Output of a DFT surrogate for materials that may not exist (not simulated directly).

Crystal; Space group; Case; Theory; Remark; Result
GeLaPt; P-6m2; (20-21) face; an ML model of the study of adsorption in HSE06+D4 (starting from r2SCAN's structures); -; adsorption energy of H2O by HSE06+D4 -0.86 eV
Hf4N5Nb; P6_3/mmc; -; ML-r2SCAN meta-GGA; -; bulk modulus 287 GPa
Ga0.375In0.625As/GaSb0.5As0.5 heterojunction, pseudomorphic on InP(001); -; -; ML-HSE06 with spin–orbit coupling; this method failed a lab check; hole barrier from the first layer into the second -0.34 eV
ZrNi3Pt2; P4/mmm; -; ML-DFT-LDA; -; bulk modulus 240 GPa
C13H16ClNOS; P-1; -; ML-r2SCAN meta-GGA; -; formation energy -0.13 eV per atom
OP2Ra3; P2_12_12_1; -; ML-r2SCAN+rVV10; -; bulk modulus 37.8 GPa
Si0.78La0.22O0.76N0.76 glass; -; -; ML-r2SCAN+rVV10; a learned potential made the glass; formation energy -2.16 eV/atom
Ag6F12Pt; R-3; -; ML-r2SCAN meta-GGA; without LO-TO splitting; highest zone-center phonon 550 cm⁻¹
BaHg2Se3; Cc; -; ML-r2SCAN+rVV10; -; shear modulus 11.7 GPa
Ge3SrZn; I4mm; (213) face; ML-DFT (PBEsol); -; work function 3.72 eV
Pbcn Mo2C(010) on P63/mmc LiO(11-20); -; -; ML-r2SCAN+rVV10 with HSE06 band edges; this method failed a lab check; electron barrier 1.77 eV
Cu2Ni3; C2/m; -; ML-r2SCAN meta-GGA; -; plasma frequency 5.44 eV